Machine-learning estimates for known or invented materials (not calculations).

With ML-r2SCAN+rVV10, we obtain for CoSi2Bi (P4/nmm) a predicted band gap of 0.0 eV.

With ML-r2SCAN meta-GGA, we obtain for the (110) surface of Sc2IrSn (Fm-3m) a surface energy of 0.9 J m⁻².

Calculations on 1L-WSe2 with an amorphous BLaO3 overlayer with ML-r2SCAN with hybrid band edges (remark: a learned potential made the glass; this method failed a lab check) yield a conduction band offset of BLaO3 with respect to WSe2 of 2.9 eV.

With ML-DD-RSH-CAM, we obtain for the point defect H_{i} in TiSnO3 (titanium tin oxide) (P21/m) (remark: further charges may be stable) a transition level ε(0/+) measured from the VBM of 2.3 eV.

Calculations on amorphous Al0.68B0.24Si0.08O1.54 with ML-r2SCAN+rVV10 (remark: a learned potential made the glass) yield an elastic modulus of 120 GPa.

With ML-r2SCAN meta-GGA, we obtain for CoMnTe3 (I213) a formation enthalpy of -0.2 eV atom⁻¹.

With ML-r2SCAN with HSE06 band edges, we obtain for Au on O's site in HfTiO4 (P-1) (remark: further charges may be stable) a transition level ε(−/0) measured from the VBM of 3.3 eV.

Calculations on In in dilute solid solution in wolfram (W) (Im-3m) with ML-r2SCAN meta-GGA yield an impurity solution energy relative to its pure element of 2.0 eV.

With ML-r2SCAN+rVV10, we obtain for antifluorite-type Li2O(111) covered by Ag(111) (remark: this method failed a lab check) a work of separation W_sep of 0.6 J m⁻².

With ML-HSE06 hybrid DFT, we obtain for La3GaN (lanthanum gallium nitride) (Pm-3m) a predicted band gap of 0.0 eV.

Calculations on the (001) surface of Fr2VO2(AsO4) (P-1) with ML-r2SCAN meta-GGA yield a surface energy of 0.2 J m⁻².

Calculations on the junction between HgCdTe (Hg fraction 0.5) and Hg0.5Mg0.5S0.125Se0.125Te0.75, (001) orientation, at the in-plane lattice constant of CdTe with ML-HSE06+SOC (remark: this method failed a lab check) yield a conduction band offset of Hg0.5Mg0.5S0.125Se0.125Te0.75 with respect to Hg0.5Cd0.5Te of 0.3 eV.

With ML-r2SCAN+rVV10, we obtain for amorphous Sn0.43Mg0.41Zr0.16O1.59 (remark: a learned potential made the glass) a formation energy per atom of -2.5 eV atom⁻¹.

With ML-r2SCAN meta-GGA, we obtain for Mn on amorphous HfSiO4 (remark: a learned potential made the glass) an unrelaxed W_sep of 1.6 J m⁻².

Calculations on Sr2Ga3Ge9Pd2 (P4/mmm) with ML-r2SCAN meta-GGA (remark: without LO-TO splitting) yield a highest Γ-point phonon frequency of 244 cm⁻¹.

Calculations on the (100) surface of Ba5Ge3 (I4/mcm) with ML-r2SCAN meta-GGA yield a workfunction of 2.0 eV.